At the ML-r²SCAN with HSE06 band edges level, a F dopant on an O site (F_O) in TiMg6O8 (space group Fm-3m) (defect formation energy minimized over growth conditions) (remark: further charges may be stable) shows a formation energy with Fermi level in mid gap of -0.68 eV.
According to an ML model of the study of a defect (r²SCAN, against HSE06's band edges, with one trapped carrier's self-interaction removed), an interstitial Mg atom (Mg_i) in calcia (CaO) (space group Fm-3m) (remark: further charges may be stable) has a defect's formation energy in mid-gap, under the growth that favours it of 2.35 eV.
At the ML-r²SCAN with HSE06 band edges level, O vacancy in GdMoO4 (space group C2/c) (in the growth that favours it most) (remark: further charges may be stable) shows a formation energy with Fermi level in mid gap of 1.32 eV.
At the ML-r²SCAN with HSE06 band edges level, an Ag dopant on a Mg site (Ag_Mg) in MgSiAsP (space group Cc) (defect formation energy minimized over growth conditions) (remark: further charges may be stable) shows a formation energy with Fermi level in mid gap of 0.71 eV.
At the ML model of the study of a defect (r²SCAN+rVV10, against HSE06's band edges) level, an interstitial H atom (H_i) in AlBe2AgTe4 (space group I-42m) (remark: further charges may be stable) shows a defect's formation energy in mid-gap, under the growth that favours it of 1.45 eV.
According to an ML model of the study of a defect (r²SCAN+rVV10, against HSE06's band edges), a Bi dopant on a Te site (Bi_Te) in GaMg2AgTe4 (space group I-42m) (remark: further charges may be stable) has a defect's formation energy in mid-gap, under the growth that favours it of 1.94 eV.
According to an ML model of the study of a defect (r²SCAN, against HSE06's band edges), a F dopant on a Se site (F_Se) in Cu3PSe2S2 (space group Pmn21) (remark: further charges may be stable) has a defect's formation energy in mid-gap, under the growth that favours it of 1.34 eV.
At the ML-r²SCAN with HSE06 band edges level, the H self-interstitial (H_i) in sodium hydrogen fluoride (NaHF2) (space group I4/mcm) (defect formation energy minimized over growth conditions) (remark: further charges may be stable) shows a formation energy with Fermi level in mid gap of 1.61 eV.
According to ML-r²SCAN with HSE06 band edges, a F dopant on a S site (F_S) in ZnMg2S3 (space group Cc) (defect formation energy minimized over growth conditions) (remark: further charges may be stable) has a formation energy with Fermi level in mid gap of 1.05 eV.
At the ML-r²SCAN+rVV10 with HSE06 band edges level, an interstitial H atom (H_i) in ordered Cd0.8Zn0.2Te (space group R3m) (defect formation energy minimized over growth conditions) (remark: further charges may be stable) shows a formation energy with Fermi level in mid gap of 1.92 eV.
According to ML-r²SCAN with HSE06 band edges, Y on Al's site in YScAl2O6 (space group C2/c) (in the growth that favours it most) (remark: further charges may be stable) has a formation energy with Fermi level in mid gap of 1.62 eV.
According to ML-r²SCAN with HSE06 band edges, Y on La's site in La3InO6 (space group Cmc21) (in the growth that favours it most) (remark: further charges may be stable) has a formation energy with Fermi level in mid gap of 0.29 eV.